Task: estimate the ML-r2SCAN meta-GGA result for tetragonal IrCo4 in #87.
Answer: bulk elastic modulus 225 GPa

Task: estimate the ML-r2SCAN meta-GGA result for tetragonal AlInLa6 in #123.
Answer: bulk elastic modulus 36.7 GPa

Task: estimate the ML-r2SCAN meta-GGA result for orthorhombic Al2Ni2ScSi in #63.
Answer: bulk elastic modulus 139 GPa

Q: What does ML-r2SCAN meta-GGA give for tetragonal Fe2Zn2OTe3 in #115?
A: The bulk elastic modulus is 59 GPa.

Task: estimate the ML-r2SCAN+rVV10 result for Sr2Ca2La3InIrO2 in P-6m2.
Answer: bulk elastic modulus 51.6 GPa

Task: estimate the ML-r2SCAN meta-GGA result for cubic CuRh2Ge in #225.
Answer: bulk elastic modulus 224 GPa

Task: estimate the ML-r2SCAN meta-GGA result for Sc2Nb6Zn3Rh10Au2 in R-3m.
Answer: bulk elastic modulus 194 GPa

Q: What does ML-r2SCAN meta-GGA give for ScZr3C3Br2 in P21/m?
A: The bulk elastic modulus is 52 GPa.